Surrogate-model predictions

We ran ML-r2SCAN+rVV10 on the CaF2-type NiSi2(110)/cubic perovskite KMgH3(100) interface (remark: this method failed a lab check: work of separation) and found that its work of separation is 0.65 J/m². We ran ML-r2SCAN+rVV10 on P63mc CdSe(10-10) on Pm-3m BaSnO3(100) and found that its work of separation is 0.93 J/m². When the hexagonal Hf5Ge3(10-10)/W5Si3-type V5Si3(110) interface is calculated with ML-r2SCAN+rVV10, the work of separation is 4.22 J/m². When the rhombohedral Pt2Te3(0001)/rhombohedral Th3N4(01-15) interface is calculated with ML-r2SCAN+rVV10 (remark: this method failed a lab check: work of separation), the work of separation is 0.73 J/m². We ran ML-r2SCAN+rVV10 on the cubic Ir(110)/half-Heusler TmNiSb(110) interface (remark: this method failed a lab check: work of separation) and found that its work of separation is 3.71 J/m². When Imma BaAg2(011) on P63/mmc TaS2(0001) is calculated with ML-r2SCAN+rVV10, the work of separation is 1.54 J/m². When the hexagonal Ta2GaC(0001)/orthorhombic Ru2Si(001) interface is calculated with ML-r2SCAN+rVV10, the work of separation is 5.29 J/m². When the fcc Cu(100)/SiO2(100) [P4_12_12] interface is calculated with ML-r2SCAN+rVV10 (remark: this method failed a lab check: work of separation), the work of separation is 1.98 J/m². We ran ML-r2SCAN+rVV10 on the wurtzite-kesterite Ag2ZnSiS4(010)/tetragonal CaMoO4(101) interface and found that its work of separation is 0.59 J/m². We ran ML-r2SCAN+rVV10 on the orthorhombic Fe3Al2Si4(010)/cubic YN(100) interface (remark: this method failed a lab check: work of separation) and found that its work of separation is 2.66 J/m². When the monoclinic HfTe3(001)/tetragonal Ti5Se4(100) interface is calculated with ML-r2SCAN+rVV10, the work of separation is 0.42 J/m². We ran ML-r2SCAN+rVV10 on the γ-Ni(100)/B1 NdTe(100) interface and found that its work of separation is 2.47 J/m². When the Al(001)/N-ended Ta2N(11−21) interface is calculated with ML-r2SCAN+rVV10 (remark: this method has passed no lab check, and failed one on pairs that react), the work of separation is 2.04 J/m². When the orthorhombic MoP2(010)/tetragonal PbTiO3(100) interface is calculated with ML-r2SCAN+rVV10 (remark: this method failed a lab check: work of separation), the work of separation is 0.52 J/m². When the rutile-type IrO2(101)/orthorhombic Al4CO4(010) interface is calculated with ML-r2SCAN+rVV10 (remark: this method failed a lab check: work of separation), the work of separation is 1.81 J/m². We ran ML-r2SCAN+rVV10 on the cubic SrO(100)/tetragonal CaMoO4(001) interface and found that its work of separation is 0.72 J/m². When the hexagonal Co(10-11)/cubic Co2MnSi(111) interface is calculated with ML-r2SCAN+rVV10, the work of separation is 4.55 J/m². When the WC-type ZrTe(11-20)/tetragonal FePt(001) interface is calculated with ML-r2SCAN+rVV10, the work of separation is 2.8 J/m². When the monoclinic Pt3Si(10-1)/cubic PrH2(110) interface is calculated with ML-r2SCAN+rVV10, the work of separation is 2.61 J/m². When the inverse perovskite Ti3InN(100)/spinel ZnCr2O4(100) interface is calculated with ML-r2SCAN+rVV10 (remark: this method failed a lab check: work of separation), the work of separation is 4.21 J/m². We ran ML-r2SCAN+rVV10 on the tetragonal Nb5Si3(101)/monoclinic Ta2O5(100) interface (remark: this method failed a lab check: work of separation) and found that its work of separation is 2.34 J/m². We ran ML-r2SCAN+rVV10 on the cubic Cu3Au(110)/tetragonal Zr5Te4(100) interface and found that its work of separation is 1.29 J/m². We ran ML-r2SCAN+rVV10 on the tetragonal TiSb2(101)/orthorhombic BaAu2P4(001) interface (remark: this method failed a lab check: work of separation) and found that its work of separation is 1.69 J/m². When the La(001)/anatase-structured TiO2(001) interface is calculated with ML-r2SCAN+rVV10 (remark: this method failed a lab check: a work of adhesion's change between two substrates), the work of separation is 2.21 J/m².